# ML estimates for materials that may not exist

VGa3Fe2Co2 (Pmm2) by ML-r2SCAN => minimum Drude plasma frequency over polarization directions 1.85 eV